Machine-learning estimates, not calculations

When a complex of substitutional Sc on the Hf site and Cr in an interstitial position (Sc(Hf)–Cr(i)) in m-HfO2 is calculated with surrogate HSE06 hybrid DFT (remark: shallow levels aren't counted), the (+2/+1) level relative to the valence band maximum is 2.43 eV. We ran estimated HSE06 hybrid DFT on a complex of substitutional Sb on the Si site and a vacant C site (SbSi–VC) in 4H-SiC (remark: shallow levels aren't counted) and found that its (+2/+1) level relative to the valence band maximum is 0.91 eV. When a complex of substitutional In on the Y site and a vacant O site (InY–VO) in cubic Y2O3 is calculated with estimated HSE06 hybrid DFT (remark: shallow levels aren't counted), the (0/-1) level relative to the valence band maximum is 5.09 eV. We ran surrogate HSE06 hybrid DFT on a complex of substitutional P on the O site and substitutional Ti on the Zn site (PO–TiZn) in wurtzite ZnO (P6_3mc) (remark: shallow levels aren't counted) and found that its (+2/+1) level relative to the valence band maximum is 0.34 eV. We ran estimated HSE06 hybrid DFT on a complex of substitutional Ta on the Ga site and substitutional Zn on the Ga site (TaGa–ZnGa) in beta-Ga2O3 (C2/m) (remark: shallow levels aren't counted) and found that its (+1/0) level relative to the valence band maximum is 3.79 eV. We ran estimated HSE06 hybrid DFT on a complex of substitutional Te on the O site and K in an interstitial position (Te(O)–K(i)) in ordered Hf0.5Zr0.5O2 (Pc) (an ordered alloy) (remark: shallow levels aren't counted) and found that its (+1/-1) level relative to the valence band maximum is 5.01 eV. We ran ML-estimated HSE06 hybrid DFT on a complex of substitutional Ag on the Si site and Na in an interstitial position (Ag(Si)–Na(i)) in α-quartz SiO2 (remark: shallow levels aren't counted) and found that its (0/-1) level relative to the valence band maximum is 2.23 eV. We ran estimated HSE06 hybrid DFT on interstitial Co next to interstitial Ni in α-Al2O3 (R-3c) (remark: shallow levels aren't counted) and found that its (+4/+3) level relative to the valence band maximum is 2.06 eV. We ran ML-predicted HSE06 hybrid DFT on a complex of substitutional Al on the Sc site and substitutional Ga on the O site (AlSc–GaO) in bixbyite Sc2O3 (remark: shallow levels aren't counted) and found that its (-2/-3) level relative to the valence band maximum is 5.22 eV. We ran ML-predicted HSE06 hybrid DFT on Li on W's site next to a vacancy of W in 2H-WS2 (P63/mmc) (remark: shallow levels aren't counted) and found that its (-1/-2) level relative to the valence band maximum is 0.8 eV.